Provenance: each value below was estimated by a machine-learned model emulating the named method, and none was calculated or measured. Some random noise has been added.

Property: association energy (isolated defects minus complex) for neutral pair from neutral constituents; system: the S-Zr pair (S_O–Zrᵢ) in cubic scandium oxide (Ia-3, #206); ML-estimated HSE06 hybrid DFT value: 0.8 eV.
Note on the Si_As-H_i associate in zinc-blende boron arsenide: pair binding energy for neutral pair from neutral constituents (energy cost of separating the pair) with ML-estimated HSE06 hybrid DFT is 2.5 eV.
For O on N's site next to interstitial Sc in BN (F-43m), we find the ML-estimated HSE06 hybrid DFT binding energy E_b for neutral pair from neutral constituents (positive = bound) to be 2.6 eV.
Applied to interstitial Nb next to interstitial vanadium in bixbyite In2O3 (Ia-3), ML-estimated HSE06 hybrid DFT gives the association energy (positive means attraction) for neutral defects as about 0.7 eV.
The ML-estimated HSE06 hybrid DFT value of the binding energy Eb for neutral pair from neutral constituents (positive = bound) for Co_i-P_Ca in cubic calcium fluoride is 3.4 eV.
Entry for interstitial Cl next to interstitial Ru in α-Al2O3 (R-3c): ML-estimated HSE06 hybrid DFT E_bind for neutral pair from neutral constituents (positive if bound) = 5.5 eV.
Note on Ge incorporated on the Cd sublattice neighboring N incorporated on the Te sublattice (GeCd–NTe) in zinc blende CdTe (No. 216): pairing energy for neutral pair from neutral constituents (positive if bound) with ML-estimated HSE06 hybrid DFT is about 1.5 eV.
